Estimates for ideal, clean interfaces

Q: What does estimated r2SCAN+rVV10 give for Fm-3m NdTe(100) on I41md NbAs(001)?
A: The W_sep is 2.17 J/m^2.

Task: estimate the estimated r2SCAN+rVV10 result for V(110) deposited on InTe(110).
Answer: W_sep 2.36 J/m^2

Q: What does estimated r2SCAN+rVV10 give for Sc(0001) on a PtCoO2(01−12) (delafossite type) substrate (remark: this method has passed no lab check, and failed one on pairs that react)?
A: The W_sep is 4.34 J/m^2.

Task: estimate the estimated r2SCAN+rVV10 result for Ni3S2(21-31) deposited on In6S7(001) (remark: this method failed a lab check: work of separation).
Answer: W_sep 0.74 J/m^2

Q: What does estimated r2SCAN+rVV10 give for F-43m CdSe(110) on P4mm PbTiO3(210)?
A: The W_sep is 0.73 J/m^2.

Task: estimate the estimated r2SCAN+rVV10 result for PdCu3(100) deposited on SrHfO3(101) (remark: this method failed a lab check: work of separation).
Answer: W_sep 1.44 J/m^2

Q: What does estimated r2SCAN+rVV10 give for MoSi2(001) deposited on AuI(001) (remark: this method failed a lab check: work of separation)?
A: The W_sep is 0.73 J/m^2.

Task: estimate the estimated r2SCAN+rVV10 result for P6322 Ni3N(0001) on Fm-3m ZrN(100).
Answer: W_sep 3.23 J/m^2

Q: What does estimated r2SCAN+rVV10 give for PdGa(100) deposited on Ge2As2Te5(0001) (remark: this method failed a lab check: work of separation)?
A: The W_sep is 0.9 J/m^2.

Q: What does estimated r2SCAN+rVV10 give for P63/mmc Sm(0001) on P-4m2 Si3Ge(112) [diamond structure (110)] (remark: this method failed a lab check: work of separation)?
A: The W_sep is 2.98 J/m^2.

Task: estimate the estimated r2SCAN+rVV10 result for AlInP2(112) [zincblende (110)] deposited on ZnSiAs2(110).
Answer: W_sep 1.89 J/m^2

Q: What does estimated r2SCAN+rVV10 give for Au(100) deposited on LiRhO2(10-14) (remark: this method failed a lab check: work of separation)?
A: The W_sep is 1.47 J/m^2.

Task: estimate the estimated r2SCAN+rVV10 result for YbPd(110) deposited on Ta3Al2C(110).
Answer: W_sep 3.04 J/m^2

Q: What does estimated r2SCAN+rVV10 give for Ru(0001) on BaO(110) (rock salt structure) (remark: this method failed a lab check: a work of adhesion's change between two substrates)?
A: The W_sep is 1.25 J/m^2.

Task: estimate the estimated r2SCAN+rVV10 result for Pt3Sn(111) on a BaO(110) (rock salt type) substrate (remark: this method failed a lab check: a work of adhesion's change between two substrates).
Answer: W_sep 1.2 J/m^2

Q: What does estimated r2SCAN+rVV10 give for CuZn(110) on LiF(001) (rock salt structure) (remark: this method failed a lab check: a work of adhesion's change between two substrates)?
A: The W_sep is 0.34 J/m^2.

Q: What does estimated r2SCAN+rVV10 give for Ru(0001) deposited on PdCu3(110)?
A: The W_sep is 3.71 J/m^2.

Q: What does estimated r2SCAN+rVV10 give for Pt(001) on CdF2(111) (fluorite structure) (remark: this method failed a lab check: a work of adhesion's change between two substrates)?
A: The W_sep is 0.73 J/m^2.

Q: What does estimated r2SCAN+rVV10 give for Pd3B(001) deposited on CuGaS2(110) (remark: this method failed a lab check: work of separation)?
A: The W_sep is 1.52 J/m^2.

Q: What does estimated r2SCAN+rVV10 give for Fm-3m YSb(100) on I-42m V3S(110)?
A: The W_sep is 1.78 J/m^2.

Task: estimate the estimated r2SCAN+rVV10 result for Cu(001) on a Si-terminated V3Si(111) (A15 type) substrate (remark: this method has passed no lab check, and failed one on pairs that react).
Answer: W_sep 3.33 J/m^2

Q: What does estimated r2SCAN+rVV10 give for Fm-3m Ag(110) on Pm-3n Nb3Au(100)?
A: The W_sep is 2.92 J/m^2.

Q: What does estimated r2SCAN+rVV10 give for Au(001) on a LiYF4(101) (scheelite type) substrate (remark: this method failed a lab check: a work of adhesion's change between two substrates)?
A: The W_sep is 0.41 J/m^2.

Task: estimate the estimated r2SCAN+rVV10 result for Ni3P(110) deposited on NbIr(110).
Answer: W_sep 4.02 J/m^2